## NbAgRb₂S₄ [Fddd], N_S center
ML-DD-RSH-CAM results
remark: further charges may be stable
(0/1-) charge transition level above the VBM: 1.70 eV

## TiCdGdSbO₇ [P2₁/c]
ML-r²SCAN results
bulk modulus B_0: 176 GPa

## amorphous tantalum titanium oxide (Ta₀.₈₃Ti₀.₁₇O₂.₄₁₅)
ML-r²SCAN+rVV10 results
remark: a learned potential made the glass
mass density: 7.05 g/cc

## HfTi2O6 [P-31m]
ML-HSE results
estimated band-gap energy: 4.23 eV